Rough figures, taken from calculations and perturbed at random.

For Cl_S-V_S in molybdenite (MoS2) (P63/mmc, No. 194), the binding energy (> 0 is attractive) for neutral pair from neutral constituents at the approximate DFT-HSE06 level of theory is about 0.09 eV.
When Sc in place of Al or Ga at the interface of Al0.5Ga0.5As on GaAs(001) (0.78×10¹⁴ per cm²) is treated with approximate DFT-r2SCAN, the band offset shift (Al0.5Ga0.5As − GaAs) is about 0.04 eV.
Property: segregation energy normalised per defect; system: a Σ3 twist (110) grain boundary in Mo with O in hole 1; approximate r2SCAN (Ansatz, on a learned potential's structure, cutoff ev: 650, mesh ang: 32) value: -1.18 eV.
Approximate DFT-r2SCAN predicts the energy of transfer from bulk Si0.75Ge0.25 to bulk silicon for interstitial Cl at the Si/Si0.75Ge0.25(001) interface (1.66×10¹⁴ per cm²) (remark: the alloy is an ordered stand-in) to be -0.1 eV.
The value we adopt for the approximate DFT-HSE06 double donor level (2+/+) above Ev of Sn_Zn-V_Zn in ZnO is about 0.04 eV.
For a system consisting of V_Ge-mediated Hf_Ge diffusion in tetragonal GeO2 (P42/mnm, No. 136, rutile, charge state -4), the approximate DFT-r2SCAN migration barrier Em in the [1 1 0] direction is about 2.9 eV.
Q: What is the approximate DFT-r2SCAN Gibbs energy of GB segregation for K solute in Au at 650 K? A: about -1.34 eV.
Approximate DFT-r2SCAN double donor level (2+/+) above Ev for V_Hf-H_i in polar orthorhombic HfO2 (Pca21, No. 29) (remark: the host may rearrange around v_Hf–H_i(+2); a lower state of v_Hf–H_i(+2) may be missing; the host may rearrange around v_Hf–H_i(+1)): about -0.02 eV.
Modelling C on O's site next to interstitial H in monoclinic HfO2 (P21/c) with approximate DFT-HSE06, one finds that the binding energy (> 0 is attractive) for neutral pair from neutral constituents is about 3.62 eV.
